an ML model of the study of adsorption in HSE06+D4 (starting from r2SCAN+rVV10's structures) predicts that a (101)-oriented surface of CoNiRh₂ in #123 has an E_ads of CO (HSE06+D4) of -2.15 eV.
ML-r2SCAN predicts that a (001)-oriented surface of YInSn in #129 has a r²SCAN ΔE_ads(H) of 0.26 eV.
ML-RPBE gives a (11-3)-oriented surface of WNi₃P₂ in #12 a RPBE adsorption energy of OH of -0.62 eV.
an ML model of the study of adsorption in HSE06+D4 (starting from r2SCAN's structures) gives a (001)-oriented surface of WMo₃₅N₁₉ in #8 a ΔE_H* (HSE06+D4) of -0.92 eV.
ML-r2SCAN gives a (107)-oriented surface of La₃Zn₄Ge₄ in #71 a r²SCAN ΔE_ads(O) of -1.90 eV.
ML-r2SCAN gives a (010)-oriented surface of Mg₃Pt₅B in #26 a r²SCAN ΔE_ads(S) of -1.79 eV.
an ML model of the study of adsorption in HSE06+D4 (starting from r2SCAN's structures) gives a (001)-oriented surface of CaCo₂Si₂ in #139 a ΔE_O* (HSE06+D4) of -1.60 eV.
ML-RPBE gives the (112) surface of MgInO2 in P42/mmc a RPBE ΔE_ads(*H) of -0.34 eV.
ML-RPBE gives the (100) surface of SrPdAl3 in I4mm a RPBE ΔE_ads(*O) of -2.09 eV.
ML-RPBE gives a (0001)-oriented surface of Zr₆HgO₂ in #162 a RPBE ΔE_ads(*O) of -2.97 eV.
an ML model of the study of adsorption in HSE06 (starting from r2SCAN's structures) gives the (310) surface of Cr3B2 in P4/mbm an oxygen adsorption energy calculated with the HSE06 hybrid functional of -1.71 eV.
ML-r2SCAN gives the (100) surface of MnP2 in P42/nmc a NH₃ adsorption energy (r2SCAN) of -0.91 eV.
an ML model of the study of adsorption in HSE06 (starting from r2SCAN's structures) gives a (100)-oriented surface of Pd₃B₂P₄ in #61 a hydrogen adsorption energy calculated with the HSE06 hybrid functional of -0.51 eV.
an ML model of the study of adsorption in HSE06 (starting from r2SCAN's structures) gives the (110) surface of Ti2Rh5P in Pbam a hydrogen adsorption energy calculated with the HSE06 hybrid functional of -0.87 eV.
an ML model of the study of adsorption in HSE06 (starting from r2SCAN's structures) gives the (10-10) surface of Pt5CuSn3 in P63/mcm a sulfur adsorption energy calculated with the HSE06 hybrid functional of -0.61 eV.
ML-r2SCAN predicts that a (001)-oriented surface of GeCeNi in #129 has a r²SCAN ΔE_ads(O) of -1.88 eV.
ML-RPBE gives the (01-18) surface of In3MgAg4 in R-3m a RPBE ΔE_ads(*H) of 0.31 eV.
an ML model of the study of adsorption in HSE06 (starting from r2SCAN's structures) predicts that the (001) surface of BaCa4O5 in C2/m has a fluorine adsorption energy calculated with the HSE06 hybrid functional of 0.31 eV.
ML-r2SCAN predicts that the (10-10) surface of Fe3Ga in P63/mmc has a r²SCAN ΔE_ads(H) of -0.71 eV.
ML-RPBE gives a (110)-oriented surface of MgBeO₂ in #122 a RPBE ΔE_ads(*C) of 4.60 eV.
ML-r2SCAN gives the (113) surface of LaCo2SiC in Cmcm a r²SCAN ΔE_ads(Cl) of -2.39 eV.
ML-RPBE predicts that a (201)-oriented surface of Ba₅Ga₂As₆ in #55 has a RPBE ΔE_ads(*N) of 0.81 eV.
ML-RPBE predicts that a (112)-oriented surface of orthorhombic Mo₂NiB₂ has a RPBE ΔE_ads(*H) of -0.66 eV.
ML-RPBE gives a (100)-oriented surface of AlCu₅Nb₂ in #6 a RPBE ΔE_ads(*S) of -2.19 eV.
ML-r2SCAN gives a (113)-oriented surface of Sc₂MgSiC in #123 a r²SCAN ΔE_ads(F) of -2.88 eV.
ML-r2SCAN predicts that a (010)-oriented surface of Co₁₅Ni₂Sn in #63 has an OH adsorption energy (r2SCAN) of -0.19 eV.
an ML model of the study of adsorption in HSE06+D4 (starting from r2SCAN's structures) gives a (10-14)-oriented surface of LuVC₂ in #166 a ΔE_H* (HSE06+D4) of -1.13 eV.
ML-RPBE gives the (201) surface of Ti2Sn2N in P4mm a RPBE adsorption energy of NH₂ of -0.66 eV.
ML-RPBE predicts that a (010)-oriented surface of ordered SrIn₁.₅Al₀.₅ in #8 has a RPBE adsorption energy of OH of -1.52 eV.
ML-r2SCAN predicts that a (102)-oriented surface of HfMoAl₂ in #123 has a r²SCAN ΔE_ads(N) of -2.15 eV.
an ML model of the study of adsorption in HSE06+D4 (starting from r2SCAN's structures) gives a (01-15)-oriented surface of BaLa₂O₄ in #166 a ΔE_H* (HSE06+D4) of 0.38 eV.
an ML model of the study of adsorption in HSE06 (starting from r2SCAN+rVV10's structures) predicts that the (001) surface of TlV4Te6S2 in Cm has a hydrogen adsorption energy calculated with the HSE06 hybrid functional of 0.02 eV.